ML-DFT (PBEsol) gives the (210) surface of ZrTaP (P4/nmm) a surface energy γ of 2.26 J m⁻².